Surrogate-model predictions

We ran ML-estimated r2SCAN+rVV10 on I41md NbP(103) on Pm-3m TiIr3(100) and found that its work of separation is 4.47 J m⁻².
When P6/mmm CoSn(10-10) on P63/mmc Ru(10-10) is calculated with ML-estimated r2SCAN+rVV10, the work of separation is 4.64 J m⁻².
When PtGe(011) with a MnPd(110) overlayer is calculated with ML-estimated r2SCAN+rVV10, the work of separation is 2.46 J m⁻².
We ran ML-estimated r2SCAN+rVV10 on Nb(111) with an Y5Ge3(0001) overlayer and found that its work of separation is 3.48 J m⁻².